Approximate values from a learned model (not simulated directly).

[ML-DFT-r2SCAN] Mg12Ba2Si7 (space group P-3): E_f = -0.27 eV atom⁻¹
[ML-DFT-r2SCAN] Cu2MgDy2 (space group P4/mbm): E_f = -0.23 eV atom⁻¹
[ML-DFT-r2SCAN] Zr3PtS6 (space group R-3): E_f = -1.55 eV atom⁻¹
[ML-r²SCAN+rVV10] CsAsS2 (space group C2/m): E_f = -0.76 eV atom⁻¹
[ML-DFT-HSE06] Ba3In2As4 (space group Pnnm): E_f = -1.00 eV atom⁻¹
[ML-r²SCAN+U] SrZr2Sn3O9 (space group P63/m): E_f = -2.65 eV atom⁻¹
[ML-DFT-r2SCAN] ZrMn6Ge6 (space group Immm): E_f = -0.26 eV atom⁻¹
[ML-r²SCAN+rVV10] Al15Os5C19 (space group P-1): E_f = -0.06 eV atom⁻¹